Neural-network predictions for real and hypothetical materials (not calculations):

NaCrVTe4O14 [P1, triclinic] was studied in ML-r2SCAN+U, where its valence-band hole effective mass equals 8.0 m_0.
Within ML-DFT (r2SCAN), a (10-10)-oriented Sn2ZnMgO6 surface [R3, rhombohedral] is found to have an IP of 6.52 eV.
PtSnCrU2 [P2/m, monoclinic] was studied in ML-DFT (r2SCAN), where its Drude plasma energy ħΩ_p equals 1.90 eV.
a (110)-oriented InZn4Tb surface [F-43m, cubic] was studied in ML-DFT (r2SCAN), where its E_vac − EF equals 4.10 eV.
the Sn(100)/LiTaO3(11−20) interface was studied in ML-r2SCAN+rVV10 (remark: this method failed a lab check), where its ideal work of separation equals 0.52 J m⁻².
Within ML-DFT (r2SCAN), PbZn31S32 [P-43m] is found to have a static dielectric constant of 9.5.
amorphous Al53Zr36Fe11 oxide was studied in ML-r2SCAN+rVV10 (remark: a learned potential made the glass), where its E equals 140 GPa.
Within ML-DFT (r2SCAN), TaFeO4 [P2/c, monoclinic] (temperature: 300) is found to have a lattice contribution to the thermal conductivity at 300 K (directional average, single isotope per element, r2SCAN + BTE) of 8.9 W/mK.